# Machine-learning estimates for known or invented materials (not simulated directly)

Crystal, Symmetry, System, Theory, Result
CrPd3S4, Pm-3n, (211) surface, ML-DFT-r2SCAN, energy of carbon adsorption with the regularized-restored SCAN (r²SCAN) functional 3.45 eV
Ag4Ge3P5 (01-1) surface, "P1, No. 1", -, ML-DFT-r2SCAN, energy of oxygen adsorption with the regularized-restored SCAN (r²SCAN) functional -0.08 eV
chromium(III) nitride (111) surface, "F-43m, No. 216", -, ML-DFT-r2SCAN, COOH adsorption energy (r2SCAN) -1.81 eV
Se8Co (112) surface, "I4/mmm, No. 139", -, "ML-BEEF-vdW, on RPBE's structures", "ΔE_ads of H* (DFT, BEEF-vdW) 0.09 eV"
MnV2Se4S2 (100) surface, "P-4m2, No. 115", -, ML-DFT-r2SCAN, energy of hydrogen adsorption with the regularized-restored SCAN (r²SCAN) functional -0.31 eV
AlCrAs4Pd2O15, C2/c, (11-1) surface, an ML model of the study of adsorption in HSE06+D4 (starting from r2SCAN's structures), OH adsorption energy (HSE06+D4) 0.72 eV
Li3In7, P63mc, (10-10) surface, "ML-BEEF-vdW, on RPBE's structures", "ΔE_ads of H* (DFT, BEEF-vdW) 0.22 eV"
VCr3 (103) surface, "P4/mmm, No. 123", -, ML-RPBE, hydrogen adsorption energy calculated with the RPBE functional -0.72 eV